# Machine-learning estimates for possibly hypothetical materials

[ML-r2SCAN+rVV10] monoclinic MgSc2Bi2 (space group Cm): predicted energy band gap = 0.00 eV
[ML-r²SCAN] Ca6CoNi2 (space group P21/c): formation energy per atom = 0.05 eV/atom
[ML-r²SCAN] cubic CaIrF6 (space group Fm-3m), (210) slab: surface energy = 0.50 J/m2
[ML-HSE] triclinic CaZn2Cu6F18 (space group P-1): predicted energy band gap = 4.82 eV
[ML-HSE06 on a learned potential's paths] KVP2O7 (space group P21/c), O migration by the interstitial mechanism, path: the easiest: migration barrier E_m = 0.64 eV
[ML-r2SCAN+rVV10] orthorhombic YPdSn (space group Pnma): bulk modulus = 104 GPa
[ML-HSE] tetragonal Co7Sb2O12 (space group P42): electronic contribution to the dielectric constant = 4.22
[ML-r2SCAN+U] Cs2KLuF6 (space group Fm-3m) (remark: without LO-TO splitting): highest phonon wavenumber at q = 0 (without LO–TO splitting) = 493 cm⁻¹
[ML-r2SCAN+rVV10] ZrSi2(010)/MgAl2O4(100) junction (remark: this method failed a lab check): work of interfacial separation = 2.49 J/m2
[ML-r²SCAN] monoclinic CuPd2Al8 (space group C2/m): unscreened plasma frequency = 5.20 eV
[ML-r²SCAN] cubic CoSc (space group P213), Sc_Co + Co_Sc antisite pair, charge: 0: energy required to interchange two atoms on nearby lattice sites = 1.92 eV
[ML-r²SCAN] Ca6SiGe3O17 (space group P3m1), (0001) surface: IP = 5.02 eV